Task: estimate the ML-DFT (r2SCAN) result for InLaO6Se [P-31c].
Answer: bulk modulus 140 GPa

Q: What does ML-DFT (r2SCAN) give for AgPd2Si4 [R-3m]?
A: The bulk modulus is 127 GPa.

Task: estimate the ML-DFT (r2SCAN) result for BMgPd [P-62m].
Answer: bulk modulus 141 GPa

Task: estimate the ML-DFT (r2SCAN) result for Al6Au2Co5 [P4/mmm].
Answer: bulk modulus 165 GPa

Q: What does ML-r2SCAN+U give for MnCr3(BO3)4 [Pmm2]?
A: The bulk modulus is 198 GPa.

Q: What does ML-DFT (r2SCAN) give for Fe9Ge6Ni16Ti3 [Cmm2]?
A: The bulk modulus is 187 GPa.

Q: What does ML-r2SCAN+rVV10 give for Ce2HfRb2Se4 [C222]?
A: The bulk modulus is 32.5 GPa.

Q: What does ML-DFT (r2SCAN) give for HfRhTe [P4/nmm]?
A: The bulk modulus is 48.4 GPa.